Estimated by a model fitted to DFT

Formula & Symmetry & Case & Functional & Result \\
\hline
wurtzite GaN & - & Ge_Ga-Zn_Ga pair & surrogate HSE06 & pair binding energy for a Fermi level at mid-gap 0.52 eV \\
SiGe, ordered as zinc blende (the real alloy is random) & - & nearest-neighbour pair of Cu at a site normally held by Ge and the Cr_Si substitutional defect & surrogate HSE06 & complex binding energy with E_F at the valence band's top 0.93 eV \\
θ-Al2O3 & C2/m & Ca_Al-Co_i pair & ML-HSE06 & pair binding energy (Ca_Al(-1) + Co_i(+1) → Ca_Al–Co_i(0)) 0.79 eV \\
fluorite CeO2 & - & C replacing an O atom next to a H interstitial & surrogate HSE06 & complex binding energy with E_F at mid-gap -0.33 eV \\
diamond (C) & - & vacancy of C next to interstitial Co & estimated HSE06 & binding energy (positive if they attract) (Fermi level at the valence band's top) 2.76 eV \\
tetragonal SrTiO3 & - & Mg on the Sr site paired with substitutional P on the O sublattice & ML-estimated HSE06 & equilibrium binding energy at the conduction band's bottom 0.42 eV \\
wurtzite AlN & - & S on N's site next to interstitial Na & estimated HSE06 & binding energy (positive if they attract) (S_N(0) + Na_i(+1) → S_N–Na_i(+1)) 0.22 eV \\
bixbyite Sc2O3 & - & H interstitial beside a Cr interstitial & surrogate HSE06 & binding energy (Fermi level at mid-gap) -0.18 eV \\